{"compound": "Ga2 Mg1 N4 Si1(110) surface", "space_group": "Pna2₁", "method": "ML-r²SCAN", "ionization potential [eV]": 4.9}
{"compound": "K3 O8 P2 Sc1(0001) surface", "space_group": "P-3m1", "method": "ML-r²SCAN", "ionization potential [eV]": 5.6}
{"compound": "F1 Li7 O3(0001) surface", "space_group": "P-3m1", "method": "ML-r²SCAN", "ionization potential [eV]": 4.5}
{"compound": "ZrOTe", "space_group": "R-3m", "system": "(0001) surface", "method": "ML-r2SCAN+rVV10", "ionization potential [eV]": 5.2}
{"compound": "Ca1 O1(10-10) surface", "space_group": "P6₃mc", "method": "ML-r²SCAN", "ionization potential [eV]": 3.9}
{"compound": "Cu2CdGeTe4", "space_group": "I-42m", "system": "(001) surface", "method": "ML-r2SCAN+rVV10", "ionization potential [eV]": 4.8}
{"compound": "Be1 F4 Na2(001) surface", "space_group": "Pmc2₁", "method": "ML-r²SCAN", "ionization potential [eV]": 8.0}
{"compound": "K2 O9 Si4(011) surface", "space_group": "P-1", "method": "ML-r²SCAN", "ionization potential [eV]": 5.1}